# Values estimated by a neural network (not simulated directly)

1. Y3Cu4S8 (space group C2/m, No. 12): ML-r2SCAN Debye characteristic temperature 316 K
2. Cd3BeGe4O8 (space group I-4m2, No. 119), at 300 K: ML-r2SCAN CV per unit volume 2.22 MJ/(m³ K)
3. rhombohedral Ba3Nb2O8(0001)/tetragonal PtS(101) stack: ML-r2SCAN+rVV10 shortest nearest-neighbour distance across the interface 2.12 Å
4. W4Ga (space group Fmmm): ML-r2SCAN ε2 at 633 nm 28.9
5. Nb3VS8 (space group R-3m, No. 166): ML-r2SCAN+rVV10 cohesion energy 5.35 eV atom⁻¹
6. InCrBr4 (space group P-42c, No. 112): ML-r2SCAN with spin–orbit coupling r2SCAN+SOC band gap 0.96 eV
7. TiGaLiGeO6 (space group Cm, No. 8): ML-r2SCAN shifted to the HSE06 gap long-wavelength refractive-index anisotropy 0.095
8. ScPbTaO6 (space group P42nm): ML-r2SCAN shifted to the HSE06 gap static refractive index n(0) 2.18
9. Rb2SnW3O12 (space group C2): ML-r2SCAN shifted to the HSE06 gap refractive index n (λ = 589 nm) 2.08
10. Mg2LuSbO6 (space group R3), at 300 K: ML-r2SCAN phonon frequency below which 90% of the heat is carried 136 1/cm
11. Se14H10ClP3O4 (space group P-1, No. 2): ML-r2SCAN with spin–orbit coupling k-linear spin-splitting coefficient of the valence band 0.0000 eV Å
12. Pt2Nb (space group Cmcm, No. 63): ML-r2SCAN E_coh with spin-orbit coupling 6.35 eV atom⁻¹
13. La2O2ICl (space group P4mm): ML-r2SCAN+rVV10 shifted to the HSE06 gap long-wavelength refractive-index anisotropy 0.058
14. Rh7FeIn2Na2O16 (space group C2, No. 5): ML-r2SCAN maximum d33 over all directions 2.4 pC/N
15. SrCoAs2 (space group P4/nmm): ML-r2SCAN cohesion energy 3.74 eV atom⁻¹
16. MgN4Pt5 (space group P4/mmm, No. 123): ML-r2SCAN LSPR quality factor −ε′/ε″ (λ = 633 nm) 0.17